Surrogate-model predictions

With surrogate r²SCAN+rVV10, we obtain for Pnma PtSi(011) on Pnma Cr3C2(001) a work of separation of 3.42 J/m^2.

With surrogate r²SCAN+rVV10, we obtain for PtSi (101) on a Fe (110) substrate a work of separation of 3.84 J/m^2.

Calculations on Re (10-10) on a ZnSnAs2 (110) substrate with surrogate r²SCAN+rVV10 (remark: this method failed a lab check: work of separation) yield a work of separation of 2.54 J/m^2.

Calculations on SmRh (110) on a NbIr (101) substrate with surrogate r²SCAN+rVV10 yield a work of separation of 3.6 J/m^2.

With surrogate r²SCAN+rVV10, we obtain for In (001) on a Nb5N6 (10-10) substrate a work of separation of 2.12 J/m^2.

Calculations on P63/mmc Pr(0001) on P42/mnm FeF2(001) with surrogate r²SCAN+rVV10 (remark: this method failed a lab check: work of separation) yield a work of separation of 2.58 J/m^2.

Calculations on Sr(111) on Ti-ended Ti2SnC(0001) (211 MAX structure) with surrogate r²SCAN+rVV10 (remark: this method has passed no lab check, and failed one on pairs that react) yield a work of separation of 1.76 J/m^2.

With surrogate r²SCAN+rVV10, we obtain for ThO2 (111) on a PbClF (001) substrate a work of separation of 0.37 J/m^2.